These calculated values have been blurred a little, so none is exact.

This section concerns the Zr–Zr complex (Zr_Al–Zr_Al) in 2H-AlN, whose binding energy of the complex (neutral pair from neutral constituents, energy cost of separating the pair) in approximate DFT-HSE06 is about 0.9 eV.
When the Sb-for-Si substitution at plane 3, site 4 (4-fold coordinated by Si) in a-Ti0.50Si0.50-on-Si contact sample 14 is treated with approximate HSE06 (VASP, unrelaxed), the energy of segregation from the bulk is about -0.87 eV.
Here the E_seg,min for Ca in Ta at 900 K is given by approximate DFT-r2SCAN as about -1.6 eV.
Estimated (+1/0) level's depth below the conduction band minimum for the F–Ti complex (F_O–Ti_Hf) in m-HfO2 (approximate DFT-HSE06): about 2.52 eV.
For reference, the approximate DFT-HSE06 energy at the top of the highest solute-atom jump for vacancy-mediated N diffusion on the O sublattice in rock-salt MgO (q=-1) is 5.5 eV.
